Estimated by a model fitted to DFT

monoclinic ZrO2, one Fe atom in place of a host Zr atom paired with Mn at a site normally held by Zr at nearest-neighbour distance | ML-HSE06 | binding energy (positive if they attract) (Fe_Zr(-1) + Mn_Zr(0) → Fe_Zr–Mn_Zr(-1)): 0.18 eV
BeO in P63mc, Ge interstitial carrying total charge 0, wurtzite | ML-HSE06 | hopping barrier for long-range diffusion: 1.09 eV
diamond (C), Cl occupying one C site and a single Cr interstitial side by side | ML-predicted HSE06 | charge-neutral pair binding energy: 4.72 eV
polar orthorhombic HfO2, Sc on Hf's site next to interstitial Mn | ML-predicted HSE06 | stabilization energy of the pair in Sc_Hf(-1) + Mn_i(+4) → Sc_Hf–Mn_i(+3): 1.23 eV